Estimates for ideal, clean interfaces

We ran estimated r²SCAN+rVV10 on Pm-3m LaPd3(110) on I4/mcm Ta5Ge3(110) and found that its ideal work of separation is 3.71 J/m2.
We ran estimated r²SCAN+rVV10 on WSi$_{2}$(110) deposited on ZrB$_{2}$(10$\bar{1}$1) and found that its ideal work of separation is 3.78 J/m2.
We ran estimated r²SCAN+rVV10 on Cmcm InI(010) on P3121 GeO2(10-11) and found that its ideal work of separation is 0.82 J/m2.
We ran estimated r²SCAN+rVV10 on PtSi(101) deposited on Co$_{2}$FeSi(110) and found that its ideal work of separation is 3.69 J/m2.
We ran estimated r²SCAN+rVV10 on Ta$_{2}$Ni(110) deposited on NbPd$_{3}$(112) and found that its ideal work of separation is 4.7 J/m2.
We ran estimated r²SCAN+rVV10 on MoC(11$\bar{2}$0) deposited on hexagonal Co(0001) and found that its ideal work of separation is 4.14 J/m2.
We ran estimated r²SCAN+rVV10 on ZrSiS(001) deposited on YCu$_{5}$(0001) and found that its ideal work of separation is 1.83 J/m2.
When Rh$_{2}$P(111) deposited on Ca$_{3}$SnO(110) is calculated with estimated r²SCAN+rVV10 (remark: this method failed a lab check: work of separation), the ideal work of separation is 1.67 J/m2.
We ran estimated r²SCAN+rVV10 on NbSe$_{2}$(0001) deposited on Hf$_{3}$Si$_{2}$(110) and found that its ideal work of separation is 2.71 J/m2.
When YB$_{2}$(10$\bar{1}$1) deposited on ScGe(001) is calculated with estimated r²SCAN+rVV10, the ideal work of separation is 1.9 J/m2.
We ran estimated r²SCAN+rVV10 on NaI(110) deposited on ilmenite-type CaSnO$_{3}$(10$\bar{1}$4) and found that its ideal work of separation is 0.62 J/m2.
When Sr$_{2}$Nb$_{5}$O$_{9}$(001) deposited on TiAl(110) is calculated with estimated r²SCAN+rVV10, the ideal work of separation is 2.19 J/m2.
We ran estimated r²SCAN+rVV10 on Fm-3m YP(100) on P-4m2 AlInAs2(100) [zincblende (110)] (remark: this method failed a lab check: work of separation) and found that its ideal work of separation is 1.02 J/m2.
We ran estimated r²SCAN+rVV10 on SrTiO$_{3}$(100) deposited on Ba$_{4}$Sb$_{2}$O(001) and found that its ideal work of separation is 0.96 J/m2.
We ran estimated r²SCAN+rVV10 on NiAs(10$\bar{1}$0) deposited on SrF$_{2}$(111) (remark: this method failed a lab check: work of separation) and found that its ideal work of separation is 0.23 J/m2.
When Pd$_{4}$S(100) deposited on BiO$_{2}$(100) is calculated with estimated r²SCAN+rVV10 (remark: this method failed a lab check: work of separation), the ideal work of separation is 1.71 J/m2.